Rough figures, taken from calculations and perturbed at random

β-Ga2O3, Ge–N defect pair (Ge_{Ga}–N_{O}) | approximate HSE06 | (+/0) level relative to the valence band maximum 1.95 eV
BN [F-43m], Co migration by the interstitial mechanism, zinc-blende, charge +1, unpaired electrons: 2 | approximate r²SCAN | 3D migration energy barrier Em 1.52 eV
ZnSe, N–N defect pair (N_{Se}–N_{Se}) | approximate HSE06 | binding energy (energy cost of separating the pair) for neutral defects 0.13 eV
InP, P-vacancy-assisted migration of P-site As, q = -1 | approximate HSE06 | 3D migration energy barrier Em 1.82 eV
GaP, Te–H defect pair (Te_{P}–H_{i}) | approximate HSE06 | binding energy (energy cost of separating the pair) for Te_{P}[+] + H_{i}[−] → (Te_{P}-H_{i})[0] 0.47 eV
HfZrO4 [Pc, no. 7], C–N defect pair (C_{O}–N_{O}), ordered alloy | approximate HSE06 (remark: a level of C_O–N_O may be missing) | binding energy (energy cost of separating the pair) for C_{O}[0] + N_{O}[−] → (C_{O}-N_{O})[−] 1.11 eV
diamond-cubic C, Fe hopping between interstitial positions, q = +1, unpaired electrons: 1 | approximate r²SCAN | 3D migration energy barrier Em 1.57 eV
quartz (SiO2) [P3_221, no. 154], F–Mg defect pair (F_{O}–Mg_{Si}) | approximate HSE06 (remark: the host may rearrange around F_O(0); the host may rearrange around Mg_Si(0)) | binding energy (energy cost of separating the pair) for neutral defects 6.6 eV